crystal & method & remark & formation energy per atom [eV per atom] \\
\hline
amorphous Si72B20Ge8 oxide & ML-r2SCAN+rVV10 & a learned potential made the glass & -2.79 \\
amorphous 35.1P₂O₅–64.9TiO₂ (mol%) & ML-r2SCAN+rVV10 & a learned potential made the glass & -2.80 \\